{"compound": "hexagonal Ge18Mo12Rh7Au14", "space_group": "P6_3/mmc, No. 194", "method": "ML-r2SCAN meta-GGA", "cohesive energy with SOC [eV atom⁻¹]": 4.51}
{"compound": "orthorhombic TaRh4", "space_group": "Ccce, No. 68", "method": "ML-r2SCAN meta-GGA", "cohesive energy with SOC [eV atom⁻¹]": 6.17}
{"compound": "monoclinic YGeCu11", "space_group": "C2/m, No. 12", "method": "ML-r2SCAN meta-GGA", "cohesive energy with SOC [eV atom⁻¹]": 4.03}
{"compound": "MgPd2Sn2", "space_group": "C2/m", "method": "ML-r2SCAN meta-GGA", "cohesive energy with SOC [eV atom⁻¹]": 3.67}
{"compound": "NiPd8Ir2", "space_group": "C2/m", "method": "ML-r2SCAN meta-GGA", "cohesive energy with SOC [eV atom⁻¹]": 4.51}
{"compound": "hexagonal Li2IrSr3", "space_group": "P6_3/mmc, No. 194", "method": "ML-r2SCAN meta-GGA", "cohesive energy with SOC [eV atom⁻¹]": 2.59}
{"compound": "cubic NaPb31Se32", "space_group": "Pm-3m, No. 221", "method": "ML-r2SCAN+rVV10", "cohesive energy with SOC [eV atom⁻¹]": 2.97}
{"compound": "orthorhombic Sr6Ir5O16", "space_group": "Cmce, No. 64", "method": "ML-r2SCAN meta-GGA", "cohesive energy with SOC [eV atom⁻¹]": 5.24}
{"compound": "tetragonal Ti2PtSn", "space_group": "P4/mmm, No. 123", "method": "ML-r2SCAN meta-GGA", "cohesive energy with SOC [eV atom⁻¹]": 5.05}
{"compound": "hexagonal Zr5IrGe3", "space_group": "P6_3/mcm, No. 193", "method": "ML-r2SCAN meta-GGA", "cohesive energy with SOC [eV atom⁻¹]": 5.96}
{"compound": "Rb2CaEuSb2", "space_group": "P-4m2", "method": "ML-r2SCAN+rVV10", "cohesive energy with SOC [eV atom⁻¹]": 2.90}
{"compound": "La10Sc2Si10Rh3", "space_group": "C2/m", "method": "ML-r2SCAN meta-GGA", "cohesive energy with SOC [eV atom⁻¹]": 5.21}
{"compound": "hexagonal Y2NbPt3", "space_group": "P6_3/mmc, No. 194", "method": "ML-r2SCAN meta-GGA", "cohesive energy with SOC [eV atom⁻¹]": 6.03}
{"compound": "orthorhombic Ta2CrCd6Ge12Mo6", "space_group": "Pnma, No. 62", "method": "ML-r2SCAN meta-GGA", "cohesive energy with SOC [eV atom⁻¹]": 3.91}
{"compound": "Mn2Fe2Ir2GaSi", "space_group": "P-4m2", "method": "ML-r2SCAN meta-GGA", "cohesive energy with SOC [eV atom⁻¹]": 4.79}
{"compound": "hexagonal La3CoCu3Sn2", "space_group": "P-62m, No. 189", "method": "ML-r2SCAN meta-GGA", "cohesive energy with SOC [eV atom⁻¹]": 4.13}
{"compound": "rhombohedral Er2Mn3Rh4B6", "space_group": "R-3m, No. 166", "method": "ML-r2SCAN meta-GGA", "cohesive energy with SOC [eV atom⁻¹]": 5.67}
{"compound": "Rh2NiAl", "space_group": "P4/mmm", "method": "ML-r2SCAN meta-GGA", "cohesive energy with SOC [eV atom⁻¹]": 5.24}
{"compound": "Pb4AuAlC2", "space_group": "P-6m2", "method": "ML-r2SCAN meta-GGA", "cohesive energy with SOC [eV atom⁻¹]": 3.66}
{"compound": "orthorhombic FeZn3Pt2", "space_group": "Cmmm, No. 65", "method": "ML-r2SCAN meta-GGA", "cohesive energy with SOC [eV atom⁻¹]": 3.56}
{"compound": "monoclinic Sc2MgThP4", "space_group": "P2/m, No. 10", "method": "ML-r2SCAN meta-GGA", "cohesive energy with SOC [eV atom⁻¹]": 5.05}
{"compound": "cubic Ba2ZnPtO6", "space_group": "Fm-3m, No. 225", "method": "ML-r2SCAN meta-GGA", "cohesive energy with SOC [eV atom⁻¹]": 4.60}
{"compound": "hexagonal Ga4SnTe7", "space_group": "P6_3/m, No. 176", "method": "ML-r2SCAN+rVV10", "cohesive energy with SOC [eV atom⁻¹]": 2.86}
{"compound": "tetragonal Sc4BBi2", "space_group": "I4/mmm, No. 139", "method": "ML-r2SCAN meta-GGA", "cohesive energy with SOC [eV atom⁻¹]": 4.37}
{"compound": "monoclinic AlBi2P4S11", "space_group": "C2, No. 5", "method": "ML-r2SCAN meta-GGA", "cohesive energy with SOC [eV atom⁻¹]": 3.29}
{"compound": "Zr3TiFe4", "space_group": "P4/mmm", "method": "ML-r2SCAN meta-GGA", "cohesive energy with SOC [eV atom⁻¹]": 5.06}
{"compound": "rhombohedral Ba6In2Se2S7", "space_group": "R-3m, No. 166", "method": "ML-r2SCAN+rVV10", "cohesive energy with SOC [eV atom⁻¹]": 4.66}
{"compound": "tetragonal Mg6Ag12IrRuPt12", "space_group": "P4/mmm, No. 123", "method": "ML-r2SCAN meta-GGA", "cohesive energy with SOC [eV atom⁻¹]": 4.02}
{"compound": "BaAgZnSb2", "space_group": "I-4m2", "method": "ML-r2SCAN+rVV10", "cohesive energy with SOC [eV atom⁻¹]": 3.05}
{"compound": "orthorhombic Mn12Zn3Bi", "space_group": "Pmmm, No. 47", "method": "ML-r2SCAN meta-GGA", "cohesive energy with SOC [eV atom⁻¹]": 2.84}
{"compound": "hexagonal Ca3PdIn3Si2", "space_group": "P-62m, No. 189", "method": "ML-r2SCAN meta-GGA", "cohesive energy with SOC [eV atom⁻¹]": 3.55}
{"compound": "tetragonal Zr2Ir2Sn", "space_group": "P4/mbm, No. 127", "method": "ML-r2SCAN meta-GGA", "cohesive energy with SOC [eV atom⁻¹]": 6.22}